Estimated by a model fitted to DFT

film of I4/mmm TiH2(112) on I4/mmm Ca4As2O(001)
functional: ML-r2SCAN+rVV10
remark: this method failed a lab check: work of separation
work of separation (WoS): 1.54 J/m^2

film of C2/m CuAl(10-1) on P63/mmc Re(10-11)
functional: ML-r2SCAN+rVV10
work of separation (WoS): 4.17 J/m^2

film of Fm-3m YP(100) on Fm-3m LuS(100)
functional: ML-r2SCAN+rVV10
work of separation (WoS): 0.82 J/m^2

film of P4/mmm CoPt(001) on I4/mmm Sr4As2O(101)
functional: ML-r2SCAN+rVV10
remark: this method failed a lab check: work of separation
work of separation (WoS): 1.88 J/m^2

film of P4/mmm CuAu(101) on Fm-3m NbN(100)
functional: ML-r2SCAN+rVV10
work of separation (WoS): 1.89 J/m^2

film of Pm-3n W(110) on C2/m TaAs2(20-1)
functional: ML-r2SCAN+rVV10
work of separation (WoS): 3.6 J/m^2

film of P6/mmm YSi2(10-10) on P4/nmm AgLaOS(001)
functional: ML-r2SCAN+rVV10
remark: this method failed a lab check: work of separation
work of separation (WoS): 1.83 J/m^2

F-43m CdS(110) on Fd-3m ZnAl2S4(110)
functional: ML-r2SCAN+rVV10
work of separation (WoS): 0.54 J/m^2

P42/mnm CoF2(100) on P4/nmm BaHCl(001)
functional: ML-r2SCAN+rVV10
work of separation (WoS): 0.42 J/m^2

film of P63/mmc AuSn(10-11) on Fm-3m Co2MnSn(110)
functional: ML-r2SCAN+rVV10
work of separation (WoS): 2.13 J/m^2

Fm-3m Au(100) on Pm-3n Mo3Ge(111)
functional: ML-r2SCAN+rVV10
work of separation (WoS): 3.43 J/m^2

P63/mmc Hf3Al3C5(0001) on Pm-3m ZrRu(100)
functional: ML-r2SCAN+rVV10
work of separation (WoS): 4.41 J/m^2

film of Fm-3m Co2MnAl(111) on P-3m1 CaZn2As2(0001)
functional: ML-r2SCAN+rVV10
remark: this method failed a lab check: work of separation
work of separation (WoS): 2.82 J/m^2

film of Fm-3m Ir(110) on Fd-3m LuRh2(100)
functional: ML-r2SCAN+rVV10
work of separation (WoS): 4.98 J/m^2

film of Cmcm Y3Ge4(001) on Pnma HfSi(110)
functional: ML-r2SCAN+rVV10
work of separation (WoS): 2.14 J/m^2

film of Fd-3m LaRh2(110) on P42/mnm GeO2(100)
functional: ML-r2SCAN+rVV10
remark: this method failed a lab check: work of separation
work of separation (WoS): 2.03 J/m^2